Machine-learning estimates, not calculations

formula & space group & system & functional & remark & result \\
\hline
hexagonal La2O3 & P-3m1 & (C_La–In_La) defect complex & estimated HSE06 hybrid DFT & shallow levels aren't counted & (+2/+3) defect level above the top of the valence band 0.55 eV \\
InGaZnO4 & P2/m & Be on Zn's site next to Si on Ga's site, an ordered alloy & ML-estimated HSE06 hybrid DFT & shallow levels aren't counted & (+1/+2) defect level above the top of the valence band 0.06 eV \\
monoclinic HfO2 & - & (Se_O–Si_O) defect complex & ML-estimated HSE06 hybrid DFT & shallow levels aren't counted & (+2/+4) defect level above the top of the valence band 2.5 eV \\
diamond cubic Si & - & (Ag_Si–Ga_Si) defect complex & estimated HSE06 hybrid DFT & shallow levels aren't counted & (-1/0) defect level above the top of the valence band 0.66 eV \\
α-Al2O3 & R-3c & (Zn_Al–Be_i) defect complex & estimated HSE06 hybrid DFT & shallow levels aren't counted & (-1/+1) defect level above the top of the valence band 6.37 eV \\
wurtzite AlN & - & (Li_Al–Mn_Al) defect complex & ML-estimated HSE06 hybrid DFT & shallow levels aren't counted & (+1/+2) defect level above the top of the valence band 0.15 eV \\
beta-Ga2O3 & - & (Mo_Ga–P_Ga) defect complex & ML-HSE06 hybrid DFT & shallow levels aren't counted & (+4/+5) defect level above the top of the valence band 0.82 eV \\
rock-salt MgO & - & (Sr_Mg–Co_i) defect complex & ML-estimated HSE06 hybrid DFT & shallow levels aren't counted & (+2/+3) defect level above the top of the valence band 1 eV \\
rhombohedral LaAlO3 & R-3c & Be on La's site next to Si on Al's site & ML-predicted HSE06 hybrid DFT & shallow levels aren't counted & (+2/+3) defect level above the top of the valence band 0.17 eV \\
GaSb-I & - & (Na_Ga–Na_Ga) defect complex & ML-HSE06 hybrid DFT & shallow levels aren't counted & (-1/0) defect level above the top of the valence band 0.18 eV \\
h-BN & - & (As_N–W_B) defect complex & estimated HSE06 hybrid DFT & shallow levels aren't counted & (0/+1) defect level above the top of the valence band 3.41 eV \\
cubic diamond (C) & - & (Cl_C–H_i) defect complex & ML-estimated HSE06 hybrid DFT & shallow levels aren't counted & (0/+1) defect level above the top of the valence band 3.37 eV \\